Learned estimates of DFT results for known or invented materials:

formula  method  remark  result
La₀.₆Ga₀.₄O₁.₅ in contact with InP  ML-r²SCAN with hybrid band edges  a learned potential made the glass; this method failed a lab check  conduction band lineup (La₀.₆Ga₀.₄O₁.₅ measured from InP) 2.15 eV
Si₀.₆Y₀.₄O₁.₁N₀.₄₇ in contact with GaN  ML-r²SCAN with hybrid band edges  a learned potential made the glass; this method failed a lab check  conduction band lineup (Si₀.₆Y₀.₄O₁.₁N₀.₄₇ measured from GaN) 2.39 eV
ScTaO₄ in contact with MoSe₂ monolayer  ML-r²SCAN with hybrid band edges  a learned potential made the glass; this method failed a lab check  conduction band lineup (ScTaO₄ measured from MoSe₂) 1.35 eV
Mg₀.₇Si₀.₃O₀.₉₅N₀.₂₄ in contact with InAlAs₂  ML-r²SCAN with hybrid band edges  a learned potential made the glass; this method failed a lab check  conduction band lineup (Mg₀.₇Si₀.₃O₀.₉₅N₀.₂₄ measured from InAlAs₂) 1.71 eV
Si₀.₈Zr₀.₂O₂ in contact with MoS₂ monolayer  ML-r²SCAN with hybrid band edges  a learned potential made the glass; this method failed a lab check  conduction band lineup (Si₀.₈Zr₀.₂O₂ measured from MoS₂) 2.81 eV
Mg₂Nd₂O₅ in contact with GaN  ML-r²SCAN with hybrid band edges  a learned potential made the glass; this method failed a lab check; 4f levels left out  conduction band lineup (Mg₂Nd₂O₅ measured from GaN) 1.28 eV
Al₀.₉Hf₀.₁O₁.₅₅ in contact with InGaAs₂  ML-r²SCAN with hybrid band edges  a learned potential made the glass; this method failed a lab check  conduction band lineup (Al₀.₉Hf₀.₁O₁.₅₅ measured from InGaAs₂) 3.12 eV
Ga₀.₆La₀.₄O₁.₅ in contact with GaN  ML-r²SCAN with hybrid band edges  a learned potential made the glass; this method failed a lab check  conduction band lineup (Ga₀.₆La₀.₄O₁.₅ measured from GaN) 1.14 eV